Neural-network predictions for possibly hypothetical materials.

formula  symmetry  system  method  E$_{form}$ [eV]
Mn3FeCo4Sb2  R-3m  neutral Sb vacancy, Sb-rich  ML-r2SCAN  2.9
Cs2Pb2Se3  C2/c  neutral Se vacancy, Se-rich  ML-r²SCAN+rVV10  2.4
MnFePd$_6$  P4/mmm  neutral V$_{Fe}$ center, at the Fe-rich extreme  ML-r2SCAN  1.8
K2FeP2O7  P-421m  neutral O vacancy, O-rich  ML-r²SCAN+U  4.6
V3ZnN  Cmcm  neutral Zn vacancy, Zn-rich  ML-r2SCAN  2.2
HfIrCrN  P4/nmm  neutral V$_{N}$ center, at the N-rich extreme  ML-r2SCAN  3.1
Ag2InBO4  I-4  neutral B vacancy, B-rich  ML-r2SCAN  8.2
RaCO$_3$ (radium carbonate)  P1  neutral V$_{O}$ center, at the O-rich extreme  ML-r2SCAN  4.5
ScIn$_3$O$_3$  P1  neutral V$_{O}$ center, at the O-rich extreme  ML-r2SCAN  4.7
CuTiGe$_3$Se$_9$  P-1  neutral V$_{Se}$ center, at the Se-rich extreme  ML-r2SCAN  0.7
Si$_4$PdRu$_3$  P2$_1$3  neutral V$_{Si}$ center, at the Si-rich extreme  ML-r2SCAN  1.9
Al$_4$Si  I4/mmm  neutral V$_{Si}$ center, at the Si-rich extreme  ML-r2SCAN  0.1
MnFe3BAs2  P42/m  neutral B vacancy, B-rich  ML-r²SCAN+rVV10  0.9
AlReO$_4$  Cmmm  neutral V$_{Re}$ center, at the Re-rich extreme  ML-r2SCAN  5.2
CaNi2(AsO4)2  I41cd  neutral O vacancy, O-rich  ML-r²SCAN+U  2.3
PtAl$_3$  Pm-3m  neutral V$_{Al}$ center, at the Al-rich extreme  ML-r2SCAN  -0.1
ordered K$_{1.5}$Na$_{0.5}$MgPb  Pm  neutral V$_{Pb}$ center, at the Pb-rich extreme  ML-r2SCAN  1.7
Ra$_2$N  P-3m1  neutral V$_{N}$ center, at the N-rich extreme  ML-r2SCAN  1.6
Y$_4$Si$_8$AgAu$_7$  P-3m1  neutral V$_{Si}$ center, at the Si-rich extreme  ML-r2SCAN  0.4
BiCrO3  Cmcm  neutral Cr vacancy, Cr-rich  ML-r2SCAN  6.3
Nd$_7$PrO$_{12}$  I2$_1$2$_1$2$_1$  neutral V$_{O}$ center, at the O-rich extreme  ML-r2SCAN  6.6
TiTeC$_2$  Fd-3m  neutral V$_{C}$ center, at the C-rich extreme  ML-r2SCAN  -0.5
Y$_6$TeO$_{12}$  Amm2  neutral V$_{Te}$ center, at the Te-rich extreme  ML-r2SCAN  10.8
ScRu4Sn6  I-42m  neutral Sn vacancy, Sn-rich  ML-r2SCAN  2.8